A fitted model's guesses.

With ML-r2SCAN, we obtain for monoclinic Ba2La6Zn3Ga7Pd4 (No. 6) a reflectivity (550 nm) of 55.5 %.